Formula & Symmetry & Case & Functional & Remark & Result \\
\hline
amorphous Cu76P12Si12 oxide & - & - & ML-r2SCAN with HSE06's shift & a learned potential made the glass; this method failed a lab check & predicted Tauc optical gap 3.69 eV \\
monoclinic YEuSi$_{2}$O$_{7}$ & C2, monoclinic & - & ML-HSE06 hybrid DFT & - & predicted band gap 3.39 eV \\
amorphous Hf$_{18.7}$Si$_{11.2}$Al$_{7.5}$O$_{45.7}$N$_{16.9}$ & - & - & ML-r2SCAN with HSE06's shift & a learned potential made the glass; this method failed a lab check & predicted Tauc optical gap 4.24 eV \\
monolayer HfSe2 on VS2 & - & - & ML-r2SCAN+rVV10 with HSE06 band edges & this method failed a lab check & Schottky barrier Φ$_{n}$ 0.77 eV \\
trigonal InGdGe$_{2}$O$_{7}$ & P321, trigonal & gadolinium antisite on the indium site & ML-HSE06 hybrid DFT & further charges may be stable & (+/0) level relative to the valence band maximum 0.63 eV \\
rhombohedral C$_{6}$F$_{6}$LiCl$_{2}$N$_{2}$O & R$\bar{3}$, rhombohedral & - & ML-r2SCAN+rVV10 & - & bulk elastic modulus 14.9 GPa \\
P2$_{1}$/c Ba$_{2}$TiO$_{4}$(10$\bar{1}$)/C2/m Lu$_{2}$Si$_{2}$O$_{7}$(110) interface, lattice match 2 & - & - & ML-r2SCAN+rVV10 & this method failed a lab check & work of separation per unit area 1.35 J/m^2 \\
Pmn2$_{1}$ Cu$_{2}$CdSiSe$_{4}$(010) with a Pnma TiSi(001) overlayer, lattice match 4 & - & - & ML-r2SCAN+rVV10 with HSE06 band edges & this method failed a lab check & Schottky barrier Φ$_{n}$ 0.45 eV \\